These calculated values have been blurred a little, so none is exact.

Using approximate HSE06, we find that the pairing energy for neutral defects (energy released on pairing) for the vacancy-Al pair (v_Zn–Al_Zn) in wurtzite zinc(II) oxide (P63mc, hexagonal) is about 2.46 eV.
With exchange and correlation described by approximate HSE06, the pairing energy for neutral defects (energy released on pairing) for the Hf-Ca pair (Hf_Al–Ca_La) in rhombohedral lanthanum aluminum oxide is about 4.73 eV.
Based on approximate HSE06, the pairing energy for neutral defects (energy released on pairing) for the O-O pair (O_i–O_N) in beta-silicon nitride (remark: the host may rearrange around O_N(0)) is estimated at 3.9 eV.
Property: pairing energy for neutral defects (energy released on pairing); system: the N-O pair (N_i–O_N) in wurtzite aluminum nitride (P63mc, hexagonal); approximate HSE06 value: 4.35 eV.
The predicted pairing energy for neutral defects (energy released on pairing) for F on O's site next to Ge on La's site in hexagonal La2O3 (P-3m1) (remark: a level of F_O(0) may be missing), using approximate HSE06, is about 3.28 eV.
For the N-Hf pair (N_O–Hf_Al) in rhombohedral lanthanum aluminum oxide (R-3c, rhombohedral), the approximate HSE06 pairing energy for neutral defects (energy released on pairing) is 4.0 eV.
Modelling the Cu-B pair (Cu_i–B_Si) in diamond cubic silicon (Fd-3m, cubic) with approximate HSE06, one finds that the pairing energy for neutral defects (energy released on pairing) is 2.10 eV.
